Estimates for ideal, clean interfaces

According to estimated r2SCAN+rVV10, a Sb2Te (0001) (P-3m1)/LaVO4 (001) (P21/c) junction (remark: this method failed a lab check: work of separation) has a work of separation of 0.29 J/m².

At the estimated r2SCAN+rVV10 level, I4/m Hf5Te4(110) on C2/m TiO(001) shows a work of separation of 1.59 J/m².

According to estimated r2SCAN+rVV10, a Co (10-10) (P63/mmc)/NaBr (110) (Fm-3m) junction (remark: this method failed a lab check: work of separation) has a work of separation of 0.79 J/m².

At the estimated r2SCAN+rVV10 level, a TaO2 (100) (P42/mnm)/Ni (111) (Fm-3m) junction shows a work of separation of 1.83 J/m².

At the estimated r2SCAN+rVV10 level, Cr(110) on BaO-ended BaTiO3(001) (cubic perovskite structure) (remark: this method failed a lab check: a work of adhesion's change between two substrates) shows a work of separation of 0.88 J/m².

According to estimated r2SCAN+rVV10, a Mo3Si (100) (Pm-3n)/BaTe2 (101) (I4/mcm) junction (remark: this method failed a lab check: work of separation) has a work of separation of 2.32 J/m².

At the estimated r2SCAN+rVV10 level, an YbPd (110) (Pm-3m)/Mo2C (111) (Pbcn) junction shows a work of separation of 2.72 J/m².

According to estimated r2SCAN+rVV10, Pnma ZrPtGe(100) on F-43m ZnSe(110) (remark: this method failed a lab check: work of separation) has a work of separation of 2.04 J/m².

At the estimated r2SCAN+rVV10 level, an IrO2 (100) (P42/mnm)/CaTiO3 (001) (Pnma) junction (remark: this method failed a lab check: work of separation) shows a work of separation of 2.43 J/m².

According to estimated r2SCAN+rVV10, a TiSb2 (101) (I4/mcm)/Y2SiO5 (20-1) (C2/c) junction (remark: this method failed a lab check: work of separation) has a work of separation of 1.09 J/m².

At the estimated r2SCAN+rVV10 level, an InS (100) (Pnnm)/CaHBr (001) (P4/nmm) junction shows a work of separation of 0.23 J/m².

According to estimated r2SCAN+rVV10, P42/mnm RuO2(100) on Cmcm Nb2B3(111) has a work of separation of 3.38 J/m².

According to estimated r2SCAN+rVV10, a Mo5Ge3 (100) (I4/mcm)/LaSn3 (100) (Pm-3m) junction has a work of separation of 2.17 J/m².

At the estimated r2SCAN+rVV10 level, R-3c LaCuO3(01-12) on C2/m As2Te3(001) (remark: this method failed a lab check: work of separation) shows a work of separation of 1.5 J/m².

At the estimated r2SCAN+rVV10 level, Ti (0001) on top of C54-type TiSi2 (001) (remark: this method has passed no lab check, and failed one on pairs that react) shows a work of separation of 4.15 J/m².

According to estimated r2SCAN+rVV10, a ZrIr3 (100) (Pm-3m)/Cu (111) (Fm-3m) junction has a work of separation of 4.1 J/m².

According to estimated r2SCAN+rVV10, a Fe3C (010) (Pnma)/Hf2S (0001) (P63/mmc) junction has a work of separation of 3.86 J/m².

At the estimated r2SCAN+rVV10 level, a ZrGe2 (010) (Cmcm)/TaIrTe4 (001) (Pmn21) junction shows a work of separation of 1.04 J/m².

At the estimated r2SCAN+rVV10 level, a RbTmS2 (10-14) (R-3m)/Li3Sb (111) (Fm-3m) junction shows a work of separation of 0.83 J/m².

According to estimated r2SCAN+rVV10, K(110) on NaTaO3(001) (orthorhombic perovskite structure) (remark: this method failed a lab check: a work of adhesion's change between two substrates) has a work of separation of 0.77 J/m².

At the estimated r2SCAN+rVV10 level, a Li (100) (Im-3m)/YPt2 (110) (Fd-3m) junction shows a work of separation of 2.52 J/m².

At the estimated r2SCAN+rVV10 level, a CoPt (100) (P4/mmm)/Mo2GaC (0001) (P63/mmc) junction shows a work of separation of 5.27 J/m².

At the estimated r2SCAN+rVV10 level, a SrAg5 (0001) (P6/mmm)/TmIn3 (111) (Pm-3m) junction shows a work of separation of 1.8 J/m².

According to estimated r2SCAN+rVV10, Amm2 BaTiO3(100) on Pnma BaCu2S2(100) has a work of separation of 1.34 J/m².

According to estimated r2SCAN+rVV10, Zn (0001) on top of SnO2-terminated BaSnO3 (001) (remark: this method failed a lab check: a work of adhesion's change between two substrates) has a work of separation of 1.12 J/m².

At the estimated r2SCAN+rVV10 level, a V2AlC (0001) (P63/mmc)/Mo2GaC (0001) (P63/mmc) junction shows a work of separation of 5.86 J/m².

According to estimated r2SCAN+rVV10, a ZrRu (110) (Pm-3m)/Ag2SO4 (011) (Fddd) junction (remark: this method failed a lab check: work of separation) has a work of separation of 2.33 J/m².

According to estimated r2SCAN+rVV10, a Ni5Ge3 (110) (C2)/CdP2 (100) (Pna21) junction (remark: this method failed a lab check: work of separation) has a work of separation of 1.64 J/m².

At the estimated r2SCAN+rVV10 level, a Mo (111) (Im-3m)/TiSi2 (021) (Cmcm) junction shows a work of separation of 4.42 J/m².

According to estimated r2SCAN+rVV10, CuZn (110) on top of β-gallia-type Al2O3 (100) (remark: this method failed a lab check: a work of adhesion's change between two substrates) has a work of separation of 0.48 J/m².

According to estimated r2SCAN+rVV10, Pnma NiSi(111) on P42/mnm MgF2(100) (remark: this method failed a lab check: work of separation) has a work of separation of 0.49 J/m².

According to estimated r2SCAN+rVV10, a Hf2Ge (211) (I4/mcm)/Cs2O (0001) (R-3m) junction (remark: this method failed a lab check: work of separation) has a work of separation of 0.53 J/m².